Sc3Mn4Hf2C3 (C2/c, #15) was studied in ML-r²SCAN, where its estimated SOC-corrected band gap equals 0.00 eV.